According to ML-r2SCAN+U, CrSn2O5 in Cmcm has a ferromagnetic stabilization energy relative to the lowest competing magnetic order of -6 meV per magnetic atom.
At the ML-HSE06 level, Sc4Bi3SbSe12 in P21/m shows a linear birefringence of 0.34.